Q: What does an ML model of the study of adsorption in HSE06+D4 (starting from r2SCAN's structures) give for tetragonal SrNi₃P(201) surface [P4/nmm]?
A: The adsorption energy ΔE_N calculated with HSE06+D4 is -0.58 eV.

Task: estimate the ML-r²SCAN result for orthorhombic DyPdGa₂(010) surface [Cmcm].
Answer: O adsorption energy (r2SCAN) -1.75 eV

Q: What does an ML model of the study of adsorption in HSE06+D4 (starting from r2SCAN's structures) give for monoclinic Ba₂As₂O₇(110) surface [C2/m]?
A: The adsorption energy ΔE_H calculated with HSE06+D4 is 0.93 eV.

Task: estimate the ML-r²SCAN result for monoclinic Sr₈PdAg₂(311) surface [C2/m].
Answer: C adsorption energy (r2SCAN) 2.79 eV

Task: estimate the ML-RPBE result for orthorhombic SnMoO₄(101) surface [Pnna].
Answer: RPBE-calculated adsorption energy E_ads for OH 0.63 eV

Q: What does an ML model of the study of adsorption in HSE06+D4 (starting from r2SCAN's structures) give for monoclinic ZrAs₂O₇(001) surface [P2₁]?
A: The adsorption energy ΔE_F calculated with HSE06+D4 is 1.73 eV.

Task: estimate the ML-RPBE result for tetragonal MgCoSn(001) surface [P4/nmm].
Answer: adsorption energy of atomic oxygen at the GGA-RPBE level -0.25 eV

Task: estimate the ML-r²SCAN result for orthorhombic SrIrAs₂(010) surface [Cmcm].
Answer: H adsorption energy (r2SCAN) -0.54 eV

Q: What does ML-r²SCAN give for rhombohedral HfTaN₂(101̄4) surface [R3̄m]?
A: The H adsorption energy (r2SCAN) is -0.61 eV.

Q: What does ML-r²SCAN give for orthorhombic SrCu₃O₄(001) surface [Cmmm]?
A: The r2SCAN Ead(OH) is 0.19 eV.

Task: estimate the ML-RPBE result for orthorhombic Ba₃LaMn₂O₈(010) surface [Amm2].
Answer: RPBE-calculated adsorption energy E_ads for OOH 2.98 eV

Q: What does ML-r²SCAN give for rhombohedral TlTaCl₆(112̄0) surface [R3̄]?
A: The N adsorption energy (r2SCAN) is 2.59 eV.

Task: estimate the ML-RPBE result for the (001) surface of Fr2ZrAs2 [P1].
Answer: adsorption energy of atomic hydrogen at the GGA-RPBE level 0.48 eV

Task: estimate the ML-RPBE result for orthorhombic ZrNiAl₄(010) surface [Cmcm].
Answer: RPBE-calculated adsorption energy E_ads for OH -1.26 eV

Task: estimate the ML model of the study of adsorption in HSE06 (starting from r2SCAN's structures) result for orthorhombic MgNi₅F₂(101) surface [Immm].
Answer: HSE06 ΔE_ads(Cl) -1.31 eV

Q: What does ML-r²SCAN give for tetragonal RaScSn(112) surface [P4/nmm]?
A: The Cl adsorption energy (r2SCAN) is -3.22 eV.